{"compound": "KSrSbO3", "space_group": "P213", "method": "ML-r2SCAN", "estimated band gap [eV]": 3.98}
{"compound": "interface of Al0.75Ga0.25As0.1875Sb0.8125 with In0.875Ga0.125P0.4375Sb0.5625, (001) orientation, at the in-plane lattice constant of In0.25Al0.75As", "method": "ML-HSE06 with spin–orbit coupling", "remark": "this method failed a lab check", "hole barrier from the first layer into the second [eV]": -0.18}
{"compound": "non-crystalline ZrSiB (atomic ratio Zr:Si:B = 86:4:10)", "method": "ML-r2SCAN", "remark": "a learned potential made the glass", "density [g/cm³]": 6.32}
{"compound": "Be (0001) coating on Li2O (111)", "method": "ML-r2SCAN+rVV10", "remark": "this method failed a lab check", "work of separation [J/m²]": 0.49}
{"compound": "GeSiS glass (atomic ratio Ge:Si:S = 24:12:64)", "method": "an ML model of a learned potential", "density [g/cm³]": 2.35}
{"compound": "GaTa3N6 (0 0 1)", "space_group": "P-1", "method": "ML-r2SCAN", "ionization potential [eV]": 5.80}
{"compound": "Ti6MoAu", "space_group": "I4/mmm", "method": "ML-r2SCAN", "plasma frequency [eV]": 2.80}
{"compound": "MgAg/F-terminated diamond (111) contact", "method": "ML-r2SCAN with HSE06 band edges", "remark": "this method failed a lab check", "electron barrier [eV]": 0.37}
{"compound": "Nb28GaBi7C14Se9", "space_group": "P-6m2", "method": "ML-r2SCAN", "plasma frequency [eV]": 3.18}
{"compound": "Sc4Ba", "space_group": "I4/m", "method": "ML-r2SCAN", "shear modulus [GPa]": 18.1}
{"compound": "SrIr2Si2 (1 1 1)", "space_group": "P4/nmm", "method": "ML-RPBE", "adsorption energy of N by RPBE [eV]": -0.16}
{"compound": "Fe (110)/1L-phosphorene contact", "method": "ML-r2SCAN+rVV10", "unrelaxed work of separation [J/m²]": 3.87}
{"compound": "K3Ba5ThF17 (0 1 1)", "space_group": "P1", "method": "ML-r2SCAN", "surface energy [J/m²]": 0.44}
{"compound": "interface of In0.9375Al0.0625As0.875Sb0.125 with In0.1875Al0.0625Ga0.75As, (110) orientation, at the in-plane lattice constant of InP", "method": "ML-HSE06 with spin–orbit coupling", "remark": "this method failed a lab check", "electron barrier from the first layer into the second [eV]": 0.03}
{"compound": "ScAl6Ge15IO40", "space_group": "Pm", "system": "v_Al^× defect, Al-rich", "method": "ML-r2SCAN+rVV10", "formation energy [eV]": 10.20}
{"compound": "Ga2B3P", "space_group": "P-1", "method": "ML-r2SCAN", "bulk modulus [GPa]": 122}
{"compound": "In2TiTa2Se6 (1 1 -3)", "space_group": "C2/m", "method": "ML-RPBE", "adsorption energy of H by RPBE [eV]": 0.21}
{"compound": "ErBi2Se4At", "space_group": "P4/mmm", "system": "Sn_Bi defect", "method": "ML-HSE06", "remark": "further charges may be stable; 4f levels left out", "transition level above valence band (+1/0) [eV]": 0.42}
{"compound": "HgNb2O6", "space_group": "I222", "method": "ML-r2SCAN", "estimated band gap [eV]": 2.73}
{"compound": "Pd", "system": "dilute Al solute", "method": "ML-r2SCAN", "heat of solution from its element [eV]": -2.68}
{"compound": "SrBiScTe4", "space_group": "P2/m", "method": "ML-r2SCAN", "estimated band gap [eV]": 1.12}
{"compound": "Mg3V7P2O25", "space_group": "Amm2", "method": "ML-r2SCAN", "formation energy [eV per atom]": -2.55}
{"compound": "Ba(IO3)2 (3 3 1)", "space_group": "F-43m", "method": "ML-r2SCAN", "ionization potential [eV]": 6.50}
{"compound": "SbTe glass (atomic ratio Sb:Te = 41:59)", "method": "an ML model of a learned potential", "density [g/cm³]": 6.04}
{"compound": "Li3LaF6", "space_group": "P21/c", "method": "ML-r2SCAN", "shear modulus [GPa]": 27.9}
{"compound": "Cr (110) coating on YVO4 (110)", "method": "ML-r2SCAN+rVV10 with HSE06 band edges", "electron barrier [eV]": 0.36}
{"compound": "SrMn2O3", "space_group": "Immm", "method": "ML-PBEsol", "estimated band gap [eV]": 0.54}
{"compound": "In16.2Sn11.4Hf4.8Al4.4O63.2 glass", "method": "ML-r2SCAN", "remark": "a learned potential made the glass", "static dielectric constant": 15.4}
{"compound": "K2SnH6", "space_group": "Fm-3m", "system": "(211) surface", "method": "ML-r2SCAN", "ionization potential [eV]": 4.66}
{"compound": "GeSiSe glass (atomic ratio Ge:Si:Se = 14:25:61)", "method": "ML-r2SCAN+rVV10", "remark": "a learned potential made the glass", "Young's modulus [GPa]": 16.8}
{"compound": "amorphous Hf43Si42Ti15 oxide", "method": "ML-r2SCAN+rVV10", "remark": "a learned potential made the glass", "formation energy [eV/atom]": -3.32}
{"compound": "P in Al at 450 K", "method": "ML-r2SCAN", "free energy of segregation to grain boundaries [eV]": -0.61}